Estimates for ideal, clean interfaces

cubic CoAl(110) on orthorhombic ZrPtGe(100) was studied in estimated r²SCAN+rVV10, where its work of separation equals 3.65 J/m².
a film of Cu(001) on BaSO₄(100) (baryte type) was studied in estimated r²SCAN+rVV10 (remark: this method failed a lab check: a work of adhesion's change between two substrates), where its work of separation equals 0.59 J/m².
P63/mmc V2AlC(0001) on Fd-3m C(100) was studied in estimated r²SCAN+rVV10 (remark: this method failed a lab check: work of separation), where its work of separation equals 5.64 J/m².
Within estimated r²SCAN+rVV10, a film of CoAl(110) on BaF₂(110) (fluorite type) (remark: this method failed a lab check: a work of adhesion's change between two substrates) is found to have a work of separation of 0.46 J/m².
β-Co(110) on hexagonal WS₂(0001) was studied in estimated r²SCAN+rVV10 (remark: this method failed a lab check: work of separation), where its work of separation equals 1.13 J/m².
Within estimated r²SCAN+rVV10, a film of Ba(110) on TiO₂(101) (anatase structure) (remark: this method failed a lab check: a work of adhesion's change between two substrates) is found to have a work of separation of 1.79 J/m².
P-3m1 MgCl2(0001) on P-4m2 HgCdTe2(112) [zincblende (110)] was studied in estimated r²SCAN+rVV10, where its work of separation equals 0.16 J/m².
tetragonal NbAs(103) on rhombohedral PtTe(0001) was studied in estimated r²SCAN+rVV10, where its work of separation equals 0.78 J/m².
tetragonal TaAs(001) on monoclinic Nb₂O₅(111) was studied in estimated r²SCAN+rVV10 (remark: this method failed a lab check: work of separation), where its work of separation equals 2.78 J/m².
Within estimated r²SCAN+rVV10, face-centered cubic Pd(100) on delafossite PtCoO₂(011̄2) is found to have a work of separation of 2.46 J/m².
Within estimated r²SCAN+rVV10, I41md TaP(103) on Pbam Ti9Se2(100) is found to have a work of separation of 4.33 J/m².
Within estimated r²SCAN+rVV10, L12 NbRh₃(100) on rhombohedral BaTiO₃(112̄0) (remark: this method failed a lab check: work of separation) is found to have a work of separation of 1.86 J/m².
Within estimated r²SCAN+rVV10, tetragonal Mn₃Ga(001) on cubic BaSnO₃(100) (remark: this method failed a lab check: work of separation) is found to have a work of separation of 2.45 J/m².
Within estimated r²SCAN+rVV10, P-3m1 CaMg2As2(0001) on P-421m BaSe3(100) is found to have a work of separation of 1.07 J/m².
face-centered cubic Au(111) on orthorhombic Rb₂S₃(010) was studied in estimated r²SCAN+rVV10 (remark: this method failed a lab check: work of separation), where its work of separation equals 0.73 J/m².
Within estimated r²SCAN+rVV10, face-centered cubic Pd(100) on cubic Laves phase LuIr₂(111) is found to have a work of separation of 4.42 J/m².
Within estimated r²SCAN+rVV10, hexagonal La(0001) on cubic Mg₂Sn(111) (remark: this method failed a lab check: work of separation) is found to have a work of separation of 1.61 J/m².
P-3m1 CaCd2P2(0001) on R-3m CaCN2(01-12) was studied in estimated r²SCAN+rVV10, where its work of separation equals 0.69 J/m².
body-centered cubic Nb(100) on cubic HfPdSn(100) was studied in estimated r²SCAN+rVV10 (remark: this method failed a lab check: work of separation), where its work of separation equals 3.03 J/m².
F-43m SiC(111)B on Fm-3m Cs2GeF6(111) was studied in estimated r²SCAN+rVV10, where its work of separation equals 0.81 J/m².
ilmenite-type CaSnO₃(0001) on hexagonal WS₂(0001) was studied in estimated r²SCAN+rVV10, where its work of separation equals 0.46 J/m².
P-3m1 La2O2Se(01-11) on P-3m1 CaZn2As2(10-11) was studied in estimated r²SCAN+rVV10, where its work of separation equals 1.1 J/m².
cubic VN(100) on rhombohedral Pt₃Te₄(0001) was studied in estimated r²SCAN+rVV10, where its work of separation equals 0.84 J/m².
Within estimated r²SCAN+rVV10, orthorhombic Pt₂Ge₃(100) on tetragonal Pt₂Si(101) is found to have a work of separation of 2.63 J/m².
Within estimated r²SCAN+rVV10, P4mm PbTiO3(100) on R-3m NaScO2(10-14) is found to have a work of separation of 1.2 J/m².
trigonal Ti₆O(101̄0) on orthorhombic CuSe₂(010) was studied in estimated r²SCAN+rVV10, where its work of separation equals 4.95 J/m².
Within estimated r²SCAN+rVV10, fcc Cu(100) on orthorhombic Ni₃B(001) is found to have a work of separation of 3.99 J/m².
Within estimated r²SCAN+rVV10, hexagonal CaIn₂P₂(0001) on orthorhombic Rh₂O₃(001) is found to have a work of separation of 2.44 J/m².
Within estimated r²SCAN+rVV10, tetragonal TaAs(001) on tetragonal TaRu(101) is found to have a work of separation of 4.79 J/m².
tetragonal Nb₃Si(110) on cubic Fe₃O₄(111) was studied in estimated r²SCAN+rVV10, where its work of separation equals 3.32 J/m².
Within estimated r²SCAN+rVV10, cubic AlAs(100) on cubic BaSnO₃(100) is found to have a work of separation of 2.19 J/m².
Within estimated r²SCAN+rVV10, F-43m ZrCoBi(100) on Pnma LaYO3(001) is found to have a work of separation of 1.59 J/m².